Formula, Symmetry, Theory, Result
MnCoAg₈F₁₂, #128, ML-r2SCAN+U, density-of-states mass m_d* for holes 6.5 mₑ
YBi3O9, P1, ML-r2SCAN + spin-orbit coupling, k-linear conduction-band spin-splitting coefficient 0.1295 eV Å
Ag₂ReCl₆, #148, ML-r2SCAN + spin-orbit coupling, k-linear conduction-band spin-splitting coefficient 0.0000 eV Å
Rb₂NbF₆, #164, ML-r2SCAN meta-GGA, B 30 GPa
BiCuS₆, #2, ML-r2SCAN+rVV10, B 25 GPa
Sr₈Zn₃P₄Pt₉, #14, ML-r2SCAN meta-GGA, absorption cross section per unit volume of a small sphere in water from 700 to 1350 nm 6.03 μm²/μm³
Rh₄Pt₃Ag, #166, ML-r2SCAN meta-GGA, imaginary part of the interband dielectric function at 0.5 eV 216
Ba₃PdP₄, #71, ML-r2SCAN meta-GGA, Fermi-level DOS including spin-orbit effects 0.225 per eV per atom
HfTaC, #62, ML-r2SCAN meta-GGA, speed of longitudinal sound waves 5.19 km/s
MgVS4, I41/amd, ML-r2SCAN + spin-orbit coupling, coefficient α of the SOC-induced valence-band spin splitting 0.0000 eV Å
AgBi(SeO4)2, R-3, ML-r2SCAN meta-GGA, C12 41 GPa
La₄Sm₂Zr₃Sn₆Ge₆, #44, ML-r2SCAN meta-GGA, −Re(ε)/Im(ε) at a wavelength of 633 nm 0.00
Zr₅Si₄Sn₆, #200, ML-r2SCAN meta-GGA, maximum phonon gap 23 cm-1
Ca₃La₃Ta₂Zn₁₂, #12, ML-r2SCAN meta-GGA, atomisation energy per atom including spin-orbit effects 2.73 eV/atom
GdCuSi, #194, ML-r2SCAN meta-GGA, C11 206 GPa
Al6In3Ni2RuPt12, P63/mmc, ML-r2SCAN meta-GGA, current spin polarization 14 %